Wherever a method is named below, the value is a machine-learned estimate of what it would give, not a calculation or measurement. Some random noise has been added.

The estimated r2SCAN data give the segregation energy (dopant energy at the best interface site minus that inside the semiconductor) for substitutional Sn on the Si site at the junction of Yb and Si(110) (remark: an idealized interface) as -0.86 eV.
For a system consisting of one Ag atom in an interstitial position at the interface between Hf3Si2 and Si(001) (remark: an idealized interface), the estimated r2SCAN minimum segregation energy (interface minus semiconductor interior, at the most favourable site) is about -2.4 eV.
Note on a complex of an interstitial Mn atom and a single Cr interstitial at nearest-neighbour separation in quartz-type GeO2: complex binding energy (sum of the two neutral formation energies minus that of the neutral pair) with estimated HSE06 is 2.10 eV.
According to estimated r2SCAN, the relaxed interfacial work of separation for CuAu(101) on NaF(001) (rock salt structure) with an amount of N equivalent to 1/3 ML trapped beneath the film (remark: not checked against measurements) equals 0.10 J/m2.
Going by estimated r2SCAN, the film-substrate work of separation (including relaxation, with the impurity remaining on the surface where it is more stable) for the Sr(111)/W2B(101) (CuAl2 structure) stack with Al impurities at 2.5e14 cm⁻² between the layers (remark: not checked against measurements) should be 1.6 J/m².
